Machine-learned estimates follow: all values approximate what the named method would give, and none is a calculation or measurement. Some random noise has been added.

Property: binding energy Eb (energy released on pairing) for neutral pair from neutral constituents; system: N_i-Mo_i in diamond-cubic germanium; ML-HSE06 hybrid DFT value: about 2.3 eV.
For interstitial Zn bound to a vacancy whose nearest neighbours include one B in diamond-cubic germanium (remark: all defects neutral), the stepwise interstitial binding energy expected from ML-HSE06 hybrid DFT is about 4.9 eV.
Using ML-HSE06 hybrid DFT, we find that the binding energy (positive if they attract) (between neutral defects) for a cobalt interstitial defect complexed with a tellurium substitutional in diamond cubic elemental silicon is about 0.6 eV.
The ML-HSE06 hybrid DFT value of the trap binding energy (last interstitial only, all species neutral, positive if trapped) for a single Pd interstitial added to the vacancy-dopant cluster Ge4V in Si is 3.3 eV.
In the ML-HSE06 hybrid DFT description of the Ba$_\text{Ge}$–Al$_\text{Si}$ pair in zincblende Si$_{0.5}$Ge$_{0.5}$ (compositionally ordered alloy), the E$_{bind}$ for neutral defects (energy released on pairing) is 0.53 eV.
With exchange and correlation described by ML-HSE06 hybrid DFT, the interstitial trapping energy for Mn at an interstitial site added to a single Ge3V defect in diamond cubic Si (Fd-3m) (remark: all defects neutral) is 2.90 eV.
